This document contains no calculations or measurements, only machine-learned estimates of what each named method would give. Some random noise has been added.

The ML-r2SCAN functional places the relaxed work of separation (cost per unit area of detaching the film, with the impurity on the more favourable face) for CuPd(110) on ZnGa<sub>2</sub>O<sub>4</sub>(001) with 0.25 ML of oxygen trapped beneath the film (remark: not checked against measurements) at about 0.5 J/m^2.
This section concerns the aluminum interstitial where LaSi<sub>2</sub> (ThSi2 type) meets SiGe(110) (remark: an idealized interface), whose bulk-to-interface transfer energy (dopant energy at the best interface site minus that in the semiconductor) in ML-r2SCAN is about -3.30 eV.
According to ML-HSE06, the binding energy (positive if they attract) (between neutral defects) for a nearest-neighbor As_{Ge}–Na_{i} pair in diamond-cubic germanium (Fd-3m) equals 0.4 eV.
The ML-r2SCAN value of the best-site segregation energy for a single germanium atom replacing Si at the junction of Ta<sub>2</sub>Co (relaxed from COD 1524529) and Si(001) (remark: an idealized interface) is 0.0 eV.
The binding energy E$_{b}$ (neutral defects, positive = bound) that ML-HSE06 assigns to an Al substitutional paired with Mn in an interstitial position in Ge is 1.3 eV.
In this work, the binding energy (> 0 is attractive) for neutral defects for the complex formed by manganese at the silicon position and an iron interstitial in zincblende Si0.5Ge0.5 (an ordered alloy) at the ML-HSE06 level is 2.4 eV.
Within the ML-HSE06 approximation, the binding energy (isolated defects minus complex) for neutral pair from neutral constituents for the $\mathrm{Zn_{Ti}}$–$\mathrm{O_{i}}$ center in antiferrodistortive strontium titanate takes the value 1.0 eV.
The ML-r²SCAN+rVV10 data give the relaxed film-substrate work of separation for an interface holding boron at a coverage of 1.29 ML between Sn(100) and ZnAl<sub>2</sub>O<sub>4</sub>(001) (remark: this method failed a lab check: a work of adhesion's change between two substrates) as about 0.84 J/m^2.
Estimated binding energy (neutral defects, energy cost of separating the pair) for a defect pair of Pt substituting for Ge and a Co interstitial (Pt_Ge–Co_i) in zincblende SiGe (ordered alloy phase) (ML-HSE06): 1.3 eV.
The ML-r2SCAN value of the segregation energy (best interface site versus semiconductor bulk, negative values favour pile-up) for the sodium interstitial at the junction of Pt<sub>3</sub>Sn (relaxed from COD 1523555) and Si(001) (remark: an idealized interface) is -2.57 eV.
